Machine-learning estimates, not calculations

ML-predicted r²SCAN+rVV10 gives cubic potassium zinc fluoride (110)/orthorhombic La2TiO5(001) a work of separation of 1.16 J/m².
ML-predicted r²SCAN+rVV10 predicts that P6222 NbSi2(10-10) on Cmme Pb2OClF(111) (remark: this method failed a lab check: work of separation) has a work of separation of 1.35 J/m².
ML-predicted r²SCAN+rVV10 gives hexagonal vanadium aluminum carbide (0001)/α-Ga(001) a work of separation of 3.85 J/m².
ML-predicted r²SCAN+rVV10 gives orthorhombic barium magnesium fluoride (010)/hexagonal SrCuAs(10-10) a work of separation of 0.43 J/m².
ML-predicted r²SCAN+rVV10 predicts that orthorhombic Y3Ge4(001)/bcc tantalum(110) has a work of separation of 3.27 J/m².
ML-predicted r²SCAN+rVV10 gives Fm-3m La(110) on Fd-3m Ca2Ta2O7(110) (remark: this method failed a lab check: work of separation) a work of separation of 1.77 J/m².
ML-predicted r²SCAN+rVV10 gives tetragonal copper dialuminide (110)/cubic barium fluoride (110) (remark: this method failed a lab check: work of separation) a work of separation of 0.84 J/m².
ML-predicted r²SCAN+rVV10 gives orthorhombic BaPd(010)/fcc nickel(110) a work of separation of 2.04 J/m².